Si0.96Al0.04OxNy glass (N/(N+O) = 0.27)
functional: ML-r2SCAN+rVV10
remark: a learned potential made the glass
Young's modulus E: 113 GPa

amorphous Lu35As10Se55
functional: ML-r2SCAN+rVV10
remark: a learned potential made the glass
Young's modulus E: 48.6 GPa

Sn0.56In0.42Zn0.02O1.77 glass
functional: ML-r2SCAN+rVV10
remark: a learned potential made the glass
Young's modulus E: 120 GPa

amorphous Zr49Te32La19 oxide
functional: ML-r2SCAN+rVV10
remark: a learned potential made the glass
Young's modulus E: 78 GPa

amorphous 94.2SiO₂–5.8In₂O₃ (mol%)
functional: ML-r2SCAN+rVV10
remark: a learned potential made the glass
Young's modulus E: 65 GPa

In2O3-SnO2-MgO glass (38.9 mol% In2O3 and 11.1 mol% MgO, balance SnO2)
functional: ML-r2SCAN+rVV10
remark: a learned potential made the glass
Young's modulus E: 116 GPa

amorphous In4Se44Te52
functional: ML-r2SCAN+rVV10
remark: a learned potential made the glass
Young's modulus E: 18.0 GPa

Si0.64Ca0.36OxNy glass (N/(N+O) = 0.6)
functional: ML-r2SCAN+rVV10
remark: a learned potential made the glass
Young's modulus E: 126 GPa

SiO2-Lu2O3-TiO2 glass (31.8 mol% TiO2 and 17.6 mol% Lu2O3, balance SiO2)
functional: ML-r2SCAN+rVV10
remark: a learned potential made the glass
Young's modulus E: 90 GPa

Sb7Se57Te36 glass
functional: ML-r2SCAN+rVV10
remark: a learned potential made the glass
Young's modulus E: 16.6 GPa

Si0.46C0.29N0.25 glass (2.087 g/cm3)
functional: ML-r2SCAN+rVV10
remark: a learned potential made the glass
Young's modulus E: 139 GPa

amorphous Ni44Sc34Ti16Al6 oxide
functional: ML-r2SCAN+rVV10
remark: a learned potential made the glass
Young's modulus E: 123 GPa

amorphous Se65Sb35 oxide
functional: ML-r2SCAN+rVV10
remark: a learned potential made the glass
Young's modulus E: 46.4 GPa

SnO2-ZnO-TeO2-Al2O3 glass (17.2 mol% ZnO, 15.1 mol% TeO2 and 7.5 mol% Al2O3, balance SnO2)
functional: ML-r2SCAN+rVV10
remark: a learned potential made the glass
Young's modulus E: 114 GPa

B0.46Y0.31Si0.23OxNy glass (N/(N+O) = 0.24)
functional: ML-r2SCAN+rVV10
remark: a learned potential made the glass
Young's modulus E: 90 GPa

Si0.39N0.3H0.16C0.15 glass (2.765 g/cm3)
functional: ML-r2SCAN+rVV10
remark: a learned potential made the glass
Young's modulus E: 238 GPa

amorphous H46C22Si32 at 1.849 g/cm³
functional: ML-r2SCAN+rVV10
remark: a learned potential made the glass
Young's modulus E: 69 GPa

Al10Fe65P19Zr6 glass
functional: ML-r²SCAN
remark: a learned potential made the glass; the modulus is about 15% above a fully relaxed glass's
Young's modulus E: 142 GPa

Si0.77La0.15Al0.08OxNy glass (N/(N+O) = 0.48)
functional: ML-r2SCAN+rVV10
remark: a learned potential made the glass
Young's modulus E: 135 GPa

amorphous Sn83Zn9In8 oxide
functional: ML-r2SCAN+rVV10
remark: a learned potential made the glass
Young's modulus E: 125 GPa

amorphous Al56Si35Zr9 oxynitride with 40% N
functional: ML-r2SCAN+rVV10
remark: a learned potential made the glass
Young's modulus E: 169 GPa

La0.77Si0.23O1.615 glass
functional: ML-r2SCAN+rVV10
remark: a learned potential made the glass
Young's modulus E: 78 GPa

amorphous B63Co37 oxide
functional: ML-r2SCAN+rVV10
remark: a learned potential made the glass
Young's modulus E: 56 GPa

In2O3-TeO2-SnO2-Al2O3 glass (30.6 mol% In2O3, 19.4 mol% SnO2 and 8.3 mol% Al2O3, balance TeO2)
functional: ML-r2SCAN+rVV10
remark: a learned potential made the glass
Young's modulus E: 87 GPa